Neural-network predictions (not calculations)

Calculations on the CsS(011)/LaSF(001) heterojunction with ML-r²SCAN+rVV10 with HSE06 band edges yield a valence offset (film less substrate) of 2.11 eV.

With ML-r²SCAN+rVV10 with HSE06 band edges, we obtain for the PbTi₃O₇(001)/MgH₂(110) heterojunction a valence offset (film less substrate) of -0.15 eV.

Calculations on F-43m LiZnN(110) on F-43m InP(111)A, fit 2 with ML-r²SCAN+rVV10 with HSE06 band edges yield a valence offset (film less substrate) of -0.09 eV.

Calculations on the Mg₂Sn(110)/TiO₂(110) [P4₂/mnm] heterojunction with ML-r²SCAN+rVV10 with HSE06 band edges yield a valence offset (film less substrate) of 3.26 eV.

With ML-r²SCAN+rVV10 with HSE06 band edges, we obtain for the KF(100)/La₂O₂S(0001) heterojunction, coincidence cell 2 a valence offset (film less substrate) of -3.66 eV.

With ML-r²SCAN+rVV10 with HSE06 band edges, we obtain for the Ba₂MgWO₆(110)/cubic GeTe(100) heterojunction a valence offset (film less substrate) of -3.80 eV.

With ML-r²SCAN+rVV10 with HSE06 band edges, we obtain for the MgBr₂(0001)/CuAlTe₂(001) heterojunction a valence offset (film less substrate) of -1.86 eV.

Calculations on P21/c As2S3(010) on P3221 SiO2(01-11) with ML-r²SCAN+rVV10 with HSE06 band edges yield a valence offset (film less substrate) of 2.94 eV.

With ML-r²SCAN+rVV10 with HSE06 band edges, we obtain for P3121 Se(10-10) on C2/c Nb2O5(100) a valence offset (film less substrate) of 2.94 eV.

Calculations on the CrBr₃(0001)/TlI(111) heterojunction with ML-r²SCAN+rVV10 with HSE06 band edges yield a valence offset (film less substrate) of -1.86 eV.

With ML-r²SCAN+rVV10 with HSE06 band edges, we obtain for the AlSb(100)/BeSe(100) heterojunction a valence offset (film less substrate) of 1.35 eV.

Calculations on Cmc21 BaMgF4(010) on I-42d CuAlTe2(110), fit 2 with ML-r²SCAN+rVV10 with HSE06 band edges yield a valence offset (film less substrate) of -6.04 eV.

Calculations on the RbSmSe₂(101̄4)/CuGaSe₂(110) heterojunction with ML-r²SCAN+rVV10 with HSE06 band edges (remark: 4f levels left out) yield a valence offset (film less substrate) of -0.50 eV.

Calculations on the SrF₂(110)/BaSnO₃(100) heterojunction with ML-r²SCAN+rVV10 with HSE06 band edges yield a valence offset (film less substrate) of -2.77 eV.

With ML-r²SCAN+rVV10 with HSE06 band edges, we obtain for the LuNbO₄(110)/AgAlO₂(101̄0) heterojunction, coincidence cell 2 a valence offset (film less substrate) of -0.40 eV.

Calculations on the PbS(100)/Zn₃P₂(101) heterojunction with ML-r²SCAN+rVV10 with HSE06 band edges yield a valence offset (film less substrate) of -0.41 eV.

Calculations on the Ag₂BaSnSe₄(001)/SnNb₂O₆(100) heterojunction with ML-r²SCAN+rVV10 with HSE06 band edges yield a valence offset (film less substrate) of 1.05 eV.

Calculations on the Cu₂CdSiTe₄(001)/Nd₂S₃(101) heterojunction with ML-r²SCAN+rVV10 with HSE06 band edges (remark: 4f levels left out) yield a valence offset (film less substrate) of 0.80 eV.

Calculations on the MgSiAs₂(001)/TaON(111̄) heterojunction with ML-r²SCAN+rVV10 with HSE06 band edges yield a valence offset (film less substrate) of 2.08 eV.

Calculations on the CaHI(001)/orthorhombic BaTiO₃(010) heterojunction with ML-r²SCAN+rVV10 with HSE06 band edges yield a valence offset (film less substrate) of 0.45 eV.

With ML-r²SCAN+rVV10 with HSE06 band edges, we obtain for Pnnm OsSb2(101) on I41/amd NbBO4(100) a valence offset (film less substrate) of 3.41 eV.

Calculations on the Sr₃BiN(110)/AlSb(110) heterojunction with ML-r²SCAN+rVV10 with HSE06 band edges yield a valence offset (film less substrate) of 0.70 eV.

Calculations on Cmc21 Bi2SiO5(100) on Pnma SrH2(100) with ML-r²SCAN+rVV10 with HSE06 band edges yield a valence offset (film less substrate) of -1.10 eV.

With ML-r²SCAN+rVV10 with HSE06 band edges, we obtain for the Ca₃SnO(110)/RuSb₂(010) heterojunction a valence offset (film less substrate) of 0.92 eV.